Estimated by a model fitted to DFT

diamond-cubic Ge in Fd-3m, Sb_Ge–Cᵢ pair by ML-estimated HSE06 hybrid DFT (remark: shallow levels aren't counted) -> E(0/+) - E_VBM 0.43 eV
HfZrO4 in Pc, interstitial Mn next to interstitial O, an ordered alloy by ML-predicted HSE06 hybrid DFT (remark: shallow levels aren't counted) -> acceptor ionization energy (-/0) 3.25 eV
alpha-Al₂O₃ in R-3c, Hf_Al–Li_Al pair by estimated HSE06 hybrid DFT (remark: shallow levels aren't counted) -> E(2-/-) - E_VBM 7.73 eV
monoclinic InGaZnO₄ in P2/m, Sn_Zn–Gaᵢ pair, ordered alloy phase by ML-HSE06 hybrid DFT (remark: shallow levels aren't counted) -> E(0/+) - E_VBM 2.96 eV
w-AlN, La_Al–P_Al pair by ML-predicted HSE06 hybrid DFT (remark: shallow levels aren't counted) -> E(2-/0) - E_VBM 4.86 eV
β-Ga2O3 in C2/m, Mo on Ga's site next to Zn on Ga's site by ML-HSE06 hybrid DFT (remark: shallow levels aren't counted) -> acceptor ionization energy (-/0) 3.6 eV
rutile GeO₂, C_O–V_Ge pair by ML-estimated HSE06 hybrid DFT (remark: shallow levels aren't counted) -> E(2-/-) - E_VBM 2.92 eV
β-Si3N4 in P63/m, Li on Si's site next to Li on Si's site by ML-HSE06 hybrid DFT (remark: shallow levels aren't counted) -> E(6-/5-) - E_VBM 3.86 eV
3C-SiC in F-43m, F on C's site next to P on C's site by surrogate HSE06 hybrid DFT (remark: shallow levels aren't counted) -> E(2+/4+) - E_VBM 0.15 eV
wurtzite GaN in P6₃mc, Zn_Ga–Oᵢ pair by ML-predicted HSE06 hybrid DFT (remark: shallow levels aren't counted) -> E(0/+) - E_VBM 0.27 eV
HfO2 in Pca21, La on Hf's site next to W on Hf's site by estimated HSE06 hybrid DFT (remark: shallow levels aren't counted) -> E(4-/2-) - E_VBM 5.22 eV
rutile TiO2 in P42/mnm, C on O's site next to Zn on Ti's site by ML-HSE06 hybrid DFT (remark: shallow levels aren't counted) -> E(2+/4+) - E_VBM 2.2 eV
Cu2O in Pn-3m, Mn on Cu's site next to interstitial Na by ML-HSE06 hybrid DFT (remark: shallow levels aren't counted) -> E(+/2+) - E_VBM 0.85 eV
zinc-blende ZnS, Nb_Zn–Fᵢ pair by estimated HSE06 hybrid DFT (remark: shallow levels aren't counted) -> E(0/+) - E_VBM 0.06 eV
wurtzite BeO in P63mc, I on O's site next to P on Be's site by ML-predicted HSE06 hybrid DFT (remark: shallow levels aren't counted) -> E(0/2+) - E_VBM 5.38 eV
2H-WSe₂, As_Se–Ga_W pair by ML-predicted HSE06 hybrid DFT (remark: shallow levels aren't counted) -> E(2-/-) - E_VBM 0.7 eV
monoclinic ZrO₂ in P2₁/c, substitutional Al on the Zr site adjacent to a vanadium interstitial by ML-estimated HSE06 hybrid DFT (remark: shallow levels aren't counted) -> E(2-/-) - E_VBM 5.11 eV
rhombohedral LaAlO₃ in R-3c, Cᵢ–Naᵢ pair by surrogate HSE06 hybrid DFT (remark: shallow levels aren't counted) -> E(2+/5+) - E_VBM 2.16 eV
bixbyite In2O3 in Ia-3, Ti on In's site next to interstitial Cu by ML-estimated HSE06 hybrid DFT (remark: shallow levels aren't counted) -> E(2+/3+) - E_VBM 1.08 eV
alpha-quartz SiO₂, Li_Si–Liᵢ pair by ML-predicted HSE06 hybrid DFT (remark: shallow levels aren't counted) -> E(0/+) - E_VBM 1.13 eV
diamond cubic Si, substitutional Ag impurity adjacent to a vanadium interstitial by ML-estimated HSE06 hybrid DFT (remark: shallow levels aren't counted) -> acceptor ionization energy (-/0) 0.92 eV
periclase (MgO), Be_Mg–Liᵢ pair by ML-HSE06 hybrid DFT (remark: shallow levels aren't counted) -> acceptor ionization energy (-/0) 6.42 eV
h-BN in P6₃/mmc, C_N–Sr_B pair by surrogate HSE06 hybrid DFT (remark: shallow levels aren't counted) -> E(2-/-) - E_VBM 4.28 eV
zircon-type HfSiO₄, W_Hf–Siᵢ pair by estimated HSE06 hybrid DFT (remark: shallow levels aren't counted) -> E(4+/6+) - E_VBM 1.36 eV
cubic Sc2O3 in Ia-3, Re on Sc's site next to Ta on Sc's site by estimated HSE06 hybrid DFT (remark: shallow levels aren't counted) -> E(3+/4+) - E_VBM 2.54 eV
ZnTe in F-43m, Sn on Zn's site next to Zr on Zn's site by surrogate HSE06 hybrid DFT (remark: shallow levels aren't counted) -> E(0/2+) - E_VBM 1.3 eV
sinoite (Si₂N₂O), Y_Si–V_Si pair by ML-HSE06 hybrid DFT (remark: shallow levels aren't counted) -> E(2-/-) - E_VBM 3.25 eV
GaSb-I, N_Sb–V_Sb pair by ML-estimated HSE06 hybrid DFT (remark: shallow levels aren't counted) -> E(-/+) - E_VBM 0.36 eV
cubic CaF₂, Si_Ca–Fᵢ pair by surrogate HSE06 hybrid DFT (remark: shallow levels aren't counted) -> E(+/2+) - E_VBM 0.71 eV
wurtzite ZnO, C_O–V_Zn pair by estimated HSE06 hybrid DFT (remark: shallow levels aren't counted) -> E(0/2+) - E_VBM 1.56 eV